# Approximate values from a learned model for known or invented materials

Calculations on AuPt4 (I4/m) with ML-r2SCAN, quasi-harmonic to first order yield a r²SCAN orientation-averaged coefficient of linear thermal expansion at 300 K of 10.9 ppm/K.
With ML-r²SCAN, we obtain for the (100) surface of CaBi2ZrS6 (P21/c) (from the bulk band edges) an ionisation energy of 5.82 eV.
Calculations on the (113) surface of Sc8ON7 (P4/mmm) with ML-r²SCAN yield a H adsorption energy (r2SCAN) of -0.05 eV.
Calculations on the (101) surface of PdZn (P4/mmm) with ML-RPBE yield a ΔE_ads(OH) at the RPBE level of 0.30 eV.
With ML-r²SCAN, we obtain for BNb6Te8 (P-3) a predicted band gap of 0.00 eV.
Calculations on a C-on-O substitution in double perovskite La2MgPtO6 (in the growth that favours it most) with ML-r2SCAN with HSE06 band edges (remark: further charges may be stable) yield a formation energy ΔE_f with the Fermi level at the center of the bandgap of 7.84 eV.
With ML-HSE06, we obtain for the (30-1) surface of NaGe2Br5 (C2) (from the bulk band edges) an ionisation energy of 6.22 eV.
Calculations on BiNi2O6 (P-31m) with ML-r²SCAN yield an electrical resistivity at 300 K of 44.2 μΩ-cm.
With ML-r2SCAN+rVV10, we obtain for VGa8 (Pmn21) a modulus of rigidity (G) of 36.7 GPa.
With ML-r2SCAN+rVV10, we obtain for Cs3TlW2S8 (C2) a modulus of rigidity (G) of 6.6 GPa.
With ML-r²SCAN, we obtain for a largely disordered Al3Be electrode on ZrO2, interfacial oxygen 7 nm⁻² (remark: a learned potential made the glass) an unrelaxed work of adhesion of 3.64 J/m2.
Calculations on a Ga-on-Ge substitution in RuGe (P213) with ML-HSE06 (remark: further charges may be stable) yield a trap level E_t − E_v (-/0) of 0.01 eV.
With ML-r2SCAN+rVV10, we obtain for non-crystalline germanium-silicon-tellurium (28 at.% Ge, 29 at.% Si and 43 at.% Te) (remark: a learned potential made the glass) an energy of formation of 0.09 eV/atom.
With ML-r²SCAN, we obtain for the interface between Ta2Co and 4H-SiC(000-1) an interface energy of 1.72 J/m2.
With ML-r2SCAN+rVV10, we obtain for Sr3ScZn3SbN4 (R3) a predicted band gap of 0.62 eV.
With ML-r2SCAN with HSE06 band edges, we obtain for the interface between PtGe and GaN(000-1) (remark: this method failed a lab check) an n-type barrier height of 1.03 eV.